Estimated by a model fitted to DFT

crystal & symmetry & system & functional & remark & result \\
\hline
magnesium oxide (MgO) & Fm$\bar{3}$m, cubic & Lu$_{\mathrm{Mg}}$–C$_{\mathrm{i}}$ complex & surrogate HSE06 & - & binding energy (positive if they attract) (Lu_Mg(+1) + C_i(0) → Lu_Mg–C_i(+1)) 0.35 eV \\
monoclinic gallium oxide & - & Be$_{\mathrm{Ga}}$–Ta$_{\mathrm{Ga}}$ complex & surrogate HSE06 & - & binding energy (positive if they attract) (Be_Ga(-1) + Ta_Ga(+2) → Be_Ga–Ta_Ga(+1)) 1.08 eV \\
4H-silicon carbide & P6$_3$mc, hexagonal & Al$_{\mathrm{Si}}$–Co$_{\mathrm{i}}$ complex & estimated HSE06 & - & binding energy (positive if they attract) (Al_Si(-1) + Co_i(0) → Al_Si–Co_i(-1)) 0.3 eV \\
hexagonal gallium nitride & - & F$_{\mathrm{i}}$–O$_{\mathrm{i}}$ complex & ML-HSE06 & shallow levels aren't counted & transition level above valence band (+1/0) 0.78 eV \\
IGZO (InGaZnO$_4$) & P2/m, monoclinic & Be$_{\mathrm{In}}$–Co$_{\mathrm{i}}$ complex, ordered alloy structure & surrogate HSE06 & - & binding energy (positive if they attract) (Be_In(0) + Co_i(+2) → Be_In–Co_i(+2)) 1.82 eV \\
rocksalt zirconium nitride & - & Fe–vacancy pair moving on the N sublattice & ML-predicted r2SCAN & - & migration barrier 3.78 eV \\
ZnO & - & substitutional B impurity at the Zn site adjacent to Co at an interstitial site & estimated HSE06 & - & binding energy (positive if they attract) (B_Zn(+1) + Co_i(+1) → B_Zn–Co_i(+2)) -0.03 eV \\
TiO2 & P42/mnm & Al migration by the interstitial mechanism, rutile, charge +1 & estimated r2SCAN & - & migration barrier 1.13 eV \\
monoclinic HfO2 & P21/c & vacancy of Hf next to interstitial Cu & ML-predicted HSE06 & shallow levels aren't counted & transition level below conduction band (-2/-3) 2.1 eV \\
monoclinic zirconia & - & Al$_{\mathrm{Zr}}$–C$_{\mathrm{i}}$ complex & estimated HSE06 & shallow levels aren't counted & transition level below conduction band (+1/0) 2.03 eV \\
disilicon dinitride oxide (Si$_2$N$_2$O) & Cmc2$_1$, orthorhombic & Li$_{\mathrm{Si}}$–Na$_{\mathrm{Si}}$ complex & ML-HSE06 & - & binding energy (positive if they attract) (Li_Si(+1) + Na_Si(+1) → Li_Si–Na_Si(+2)) 2.1 eV \\
cubic Y2O3 & Ia-3 & Zn on Y's site next to interstitial Co & ML-HSE06 & - & binding energy (positive if they attract) (between neutral defects) 4.17 eV \\
wurtzite beryllium oxide & P6$_3$mc, hexagonal & Fe$_{\mathrm{Be}}$–Ga$_{\mathrm{Be}}$ complex & ML-HSE06 & shallow levels aren't counted & transition level above valence band (0/-1) 7.06 eV \\
diamond cubic silicon & Fd$\bar{3}$m, cubic & Al$_{\mathrm{Si}}$–Zn$_{\mathrm{Si}}$ complex & estimated HSE06 & - & binding energy (positive if they attract) (between neutral defects) 1.17 eV \\
boron nitride (BN) & F$\bar{4}$3m, cubic & Be$_{\mathrm{B}}$–Cu$_{\mathrm{i}}$ complex & ML-estimated HSE06 & shallow levels aren't counted & transition level above valence band (0/-2) 5.62 eV \\
diamond-cubic germanium & - & N$_{\mathrm{Ge}}$–Cu$_{\mathrm{i}}$ complex & ML-predicted HSE06 & - & binding energy (positive if they attract) (between neutral defects) 1.48 eV \\